## Rh₃RuNi₉V₃ [Pm3̄m], single Ni ↔ V site swap, charge: 0
ML-r2SCAN meta-GGA results
total energy change on exchanging the positions of two nearby atoms: 0.32 eV